Estimates from a network trained on simulations for materials that may not exist (not simulated directly):

Crystal, Symmetry, Method, Result
NASICON-type CaZr₄(PO₄)₆, -, ML-r²SCAN, hole mass 13.9 m_e
BaNdLuSe₄, P-1, ML-r²SCAN, static dielectric constant 15.7